Estimated by a model fitted to DFT

When C in place of one N atom paired with Ca in place of one Ga atom in wurtzite GaN (P63mc) is calculated with ML-HSE06, the binding energy associated with C_N(+1) + Ca_Ga(+1) → C_N–Ca_Ga(+2) is 2.18 eV.

We ran surrogate HSE06 on La in interstitial configuration, q = +3 in BAs (F-43m) (zinc-blende) and found that its diffusion barrier is 2.42 eV.

We ran ML-predicted HSE06 on lanthanum replacing a hafnium atom paired with titanium at a zirconium site in HfZrO4 (Pc) (an ordered alloy) and found that its binding energy (positive if they attract) (La_Hf(0) + Ti_Zr(0) → La_Hf–Ti_Zr(0)) is 0.34 eV.

We ran estimated HSE06 on a vacant Zr site in the first coordination shell of Al on the Zr sublattice in monoclinic ZrO2 (P21/c) and found that its defect-pair binding energy for Al_Zr(-1) + v_Zr(0) → Al_Zr–v_Zr(-1) is 0.79 eV.

We ran ML-predicted r2SCAN on S_C with a neighbouring V_C carrying total charge -2 in SiC (4H) and found that its migration energy is 4.11 eV.

When O occupying one C site and interstitial C on neighbouring sites in diamond is calculated with estimated HSE06, the binding energy (positive if they attract) (O_C(+1) + C_i(0) → O_C–C_i(+1)) is 4.61 eV.

We ran ML-estimated r2SCAN on migration of the vanadium interstitial in yttrium aluminum garnet (Ia3̄d) (garnet, doubly positive) and found that its migration barrier is 1.22 eV.

We ran estimated HSE06 on carbon replacing an oxygen atom paired with tin substituting for zinc in B4 ZnO and found that its Fermi-level-dependent binding energy at mid-gap is 1.21 eV.

We ran surrogate HSE06 on Ge at an Al site next to N substituting for Al in wurtzite AlN (remark: shallow levels aren't counted) and found that its transition level above valence band (+3/+2) is 0.53 eV.

When the Nb_Hf-Re_Hf pair in monoclinic HfO2 is calculated with surrogate HSE06, the binding energy (positive if they attract) (Nb_Hf(+1) + Re_Hf(+1) → Nb_Hf–Re_Hf(+2)) is -0.13 eV.

We ran ML-predicted HSE06 on P on N's site next to S on N's site in h-BN (P63/mmc) and found that its binding energy (positive if they attract) (between neutral defects) is 0.17 eV.

We ran surrogate HSE06 on a complex of gold substituting for silicon and a copper interstitial in Si-I and found that its binding energy (positive if they attract) (Fermi level at mid-gap) is 0.76 eV.

We ran estimated HSE06 on the N-on-O substitution next to Sc at a site normally held by Al in θ-Al2O3 and found that its Fermi-level-dependent binding energy at the conduction band's bottom is -0.06 eV.

We ran estimated HSE06 on one Mg atom in place of a host Si atom immediately neighbouring an interstitial O atom in α-quartz SiO2 and found that its association energy for Mg_Si(-2) + O_i(-2) → Mg_Si–O_i(-4) is -2.44 eV.

We ran surrogate HSE06 on the first-neighbour pair formed by one K atom in an interstitial position and a vacancy left by a missing Ge atom in zinc-blende SiGe (F-43m) (an ordered alloy) and found that its binding energy, neutral complex from neutral partners is 1.72 eV.

We ran ML-predicted HSE06 on the nearest-neighbour pair of the Mn interstitial and substitutional Sc on the Ga site in β-Ga2O3 (C2/m) (remark: shallow levels aren't counted) and found that its distance of the +3/+2 level below the conduction band is 2.86 eV.